Estimates for ideal, clean interfaces

[ML-r2SCAN+rVV10] Fm-3m VH2(110) on F-43m TiPtGe(110) (remark: this method failed a lab check: work of separation): ideal work of separation = 3.07 J/m²
[ML-r2SCAN+rVV10] molybdenum dioxide (001) [P42/mnm]/rubidium fluoride (100) [Fm-3m] (remark: this method failed a lab check: work of separation): ideal work of separation = 0.68 J/m²
[ML-r2SCAN+rVV10] molybdenum ditelluride (0001) [P63/mmc]/niobium dioxide (100) [I41/a]: ideal work of separation = 0.26 J/m²
[ML-r2SCAN+rVV10] cesium (110) [Im-3m]/molybdenum digermanide (001) [Pnma]: ideal work of separation = 1.27 J/m²
[ML-r2SCAN+rVV10] BaNb4O6 (001) [P4/mmm]/iron monoboride (110) [Pnma]: ideal work of separation = 1.6 J/m²
[ML-r2SCAN+rVV10] LiPb (10-11) [R-3m]/distrontium germanide (001) [Pnma] (remark: this method failed a lab check: work of separation): ideal work of separation = 0.99 J/m²
[ML-r2SCAN+rVV10] PtCoO2 (0001) [R-3m]/SrSn (010) [Cmcm]: ideal work of separation = 3.14 J/m²
[ML-r2SCAN+rVV10] YPt3 (110) [Pm-3m]/zinc metavanadate (001) [C2/m] (remark: this method failed a lab check: work of separation): ideal work of separation = 1.53 J/m²
[ML-r2SCAN+rVV10] P63/m Nb3S4(10-10) on R3m BaTiO3(11-20) (remark: this method failed a lab check: work of separation): ideal work of separation = 1.37 J/m²
[ML-r2SCAN+rVV10] TiAl-ended antiperovskite-structured Ti3AlC (001) covered by thallium (0001) (remark: this method has passed no lab check, and failed one on pairs that react): ideal work of separation = 1.62 J/m²
[ML-r2SCAN+rVV10] copper (110) [Fm-3m]/ruthenium (10-10) [P63/mmc]: ideal work of separation = 3.77 J/m²
[ML-r2SCAN+rVV10] cesium dichloroiodide (01-12) [R-3m]/titanium trisulfide (001) [P21/m]: ideal work of separation = 0.17 J/m²
[ML-r2SCAN+rVV10] Pm-3m Ca3BiN(110) on Fm-3m Rb2Se(110): ideal work of separation = 0.54 J/m²
[ML-r2SCAN+rVV10] Cmc21 Si2N2O(100) on P63/mmc BaNiO3(10-10): ideal work of separation = 2.06 J/m²
[ML-r2SCAN+rVV10] zirconium disilicide (001) [Cmcm]/MnIr (110) [P4/mmm]: ideal work of separation = 3.92 J/m²
[ML-r2SCAN+rVV10] Fm-3m YP(100) on Pm-3m TbZn(100): ideal work of separation = 1.85 J/m²
[ML-r2SCAN+rVV10] NaHoS2 (10-14) [R-3m]/barium titanate (100) [Amm2]: ideal work of separation = 1.65 J/m²
[ML-r2SCAN+rVV10] magnesium fluoride (110) [P42/mnm]/ZrCoBi (100) [F-43m]: ideal work of separation = 0.58 J/m²
[ML-r2SCAN+rVV10] Pm-3m TiRu(100) on Pbcn FeAl3Si2(100): ideal work of separation = 4.89 J/m²
[ML-r2SCAN+rVV10] gallium germanium telluride (0001) [R-3m]/lanthanum chromite (110) [Pnma]: ideal work of separation = 0.39 J/m²
[ML-r2SCAN+rVV10] Mo3B2 (100) [P4/mbm]/Sr2In2O5 (100) [Ima2] (remark: this method failed a lab check: work of separation): ideal work of separation = 4.23 J/m²
[ML-r2SCAN+rVV10] P-3m1 PdTe2(0001) on Pnnm Bi2O2S(021) (remark: this method failed a lab check: work of separation): ideal work of separation = 0.37 J/m²
[ML-r2SCAN+rVV10] C2/c BiVO4(010) on Fm-3m NaF(100): ideal work of separation = 0.38 J/m²
[ML-r2SCAN+rVV10] Zr5Si3 (0001) [P63/mcm]/magnesium diboride (0001) [P6/mmm]: ideal work of separation = 5.02 J/m²